These calculated values have been blurred a little, so none is exact

## alpha-Al2O3 in R-3c, C on O's site
approximate HSE06 hybrid DFT results
transition level above valence band (0/-1): 3.8 eV

## wurtzite aluminum nitride, V_Al–Be_Al center
approximate HSE06 hybrid DFT results
remark: Be_Al–v_Al(+2) can rearrange into a lower defect; the host may rearrange around Be_Al–v_Al(+2); Be_Al–v_Al(+1) can rearrange into a lower defect; the host may rearrange around Be_Al–v_Al(+1); Be_Al–v_Al can rearrange into a lower defect
transition level above valence band (+2/+1): 0.85 eV